At the ML-r²SCAN+U level, AlMnYO5 (No. 55) shows an energy separation to the next conduction band of the same spin of 0.01 eV. At the ML-r2SCAN level, NaPuCrO8Hf (No. 82) shows an energy separation to the next conduction band of the same spin of 0.08 eV. According to ML-r²SCAN+rVV10, RuHfCs4N2O11 (No. 87) has an energy separation to the next conduction band of the same spin of 0.02 eV. According to ML-r²SCAN+rVV10, NaRuCl2F4 (P-421m) has an energy separation to the next conduction band of the same spin of 0.01 eV.